Compound, Symmetry, System, Theory, Result
CuNiGeO4, "Pnma, #62", (100)-oriented surface, an ML model of the study of adsorption in HSE06 (starting from r2SCAN's structures), E_ads of OH (HSE06) 1.3 eV
Fe3Ir2Pd, "P4/mmm, #123", (102)-oriented surface, an ML model of the study of adsorption in HSE06+D4 (starting from r2SCAN's structures), ΔE_H* (HSE06+D4) -0.9 eV
MgRhSn2, "Cmcm, #63", (011)-oriented surface, ML-RPBE, RPBE ΔE_ads(*O) -0.4 eV
CuNiS2, "P-1, #2", (001)-oriented surface, ML-RPBE, RPBE-calculated adsorption energy E_ads for OOH 4.3 eV